Machine-learning estimates, not calculations

formula; theory; remark; work of separation [J/m²]
Rb2Se(111)/Ba3MgNb2O9(0001) interface; ML-predicted r2SCAN+rVV10; -; 0.97
YCu5(10-10)/Zr2Ni(101) interface; ML-predicted r2SCAN+rVV10; -; 3.15
Rh(001) coating on PbWO4(001) (scheelite type); ML-predicted r2SCAN+rVV10; this method failed a lab check: a work of adhesion's change between two substrates; 1.18
Nb(110)/Rb3AuO(110) interface; ML-predicted r2SCAN+rVV10; this method failed a lab check: work of separation; 0.32
Cd(0001) coating on SrSnO3(001) (orthorhombic perovskite type); ML-predicted r2SCAN+rVV10; this method failed a lab check: a work of adhesion's change between two substrates; 0.91
Fm-3m Pd(111) on P3121 GaPO4(10-10); ML-predicted r2SCAN+rVV10; this method failed a lab check: work of separation; 0.8
Sc(0001) coating on TiSi2(010) (C54 structure); ML-predicted r2SCAN+rVV10; this method has passed no lab check, and failed one on pairs that react; 3.36
Y4C5(010)/Ta5B6(010) interface; ML-predicted r2SCAN+rVV10; -; 3.68
Pm-3m YbHg(110) on P42/mnm SnO2(100); ML-predicted r2SCAN+rVV10; this method failed a lab check: work of separation; 2.39
TaB(010)/GdSb(100) interface; ML-predicted r2SCAN+rVV10; -; 3.48
I41/amd Sn(110) on P63/mmc SrIn2P2(0001); ML-predicted r2SCAN+rVV10; this method failed a lab check: work of separation; 1.5
NbGe2(10-10)/LiAlGe(110) interface; ML-predicted r2SCAN+rVV10; this method failed a lab check: work of separation; 1.66
Ta2Si(101)/BaTe(100) interface; ML-predicted r2SCAN+rVV10; this method failed a lab check: work of separation; 1.14
Fm-3m Pt(100) on F-43m GaN(100); ML-predicted r2SCAN+rVV10; this method failed a lab check: work of separation; 4.38
V(100)/Cu3Au(100) interface; ML-predicted r2SCAN+rVV10; -; 3.48
GaGeTe(0001)/Sc2O2S(0001) interface; ML-predicted r2SCAN+rVV10; -; 0.26
P63/mmc Ho(0001) on Fm-3m TiN(100); ML-predicted r2SCAN+rVV10; -; 2.45
V2C(110)/NbGa3(101) interface; ML-predicted r2SCAN+rVV10; -; 4.52
NbIr3(100)/Ni3Si(100) interface; ML-predicted r2SCAN+rVV10; -; 5.51
WN(10-10)/YPd3(110) interface; ML-predicted r2SCAN+rVV10; -; 2.1
Cs2O(0001)/Na2PtO2(011) interface; ML-predicted r2SCAN+rVV10; -; 0.21
P4/mmm PdHg(101) on Cmcm BaZnOS(010); ML-predicted r2SCAN+rVV10; this method failed a lab check: work of separation; 0.69
P63/mmc Tb(10-10) on Pm-3m VTc(100); ML-predicted r2SCAN+rVV10; -; 4.09
LaCu2(0001)/Ru7B3(0001) interface; ML-predicted r2SCAN+rVV10; -; 3.8
Ni3N(0001)/HfTe2(0001) interface; ML-predicted r2SCAN+rVV10; -; 1.41
Pm-3m PrHg(110) on Fm-3m ScSe(100); ML-predicted r2SCAN+rVV10; -; 1.1
NiSi2(110)/Mo2GaC(0001) interface; ML-predicted r2SCAN+rVV10; -; 4.36
LiGa(111)/Y2BiO2(101) interface; ML-predicted r2SCAN+rVV10; -; 1.29
hexagonal YSi2(11-20)/YGe3(001) interface; ML-predicted r2SCAN+rVV10; -; 1.7
K2PtS2(011)/AlInN2(100) [wurtzite (11-20)] interface; ML-predicted r2SCAN+rVV10; -; 0.66
Fm-3m Co2FeAl(110) on F-43m InP(100); ML-predicted r2SCAN+rVV10; this method failed a lab check: work of separation; 2.64
TcP3(100)/BaI2(100) interface; ML-predicted r2SCAN+rVV10; -; 0.58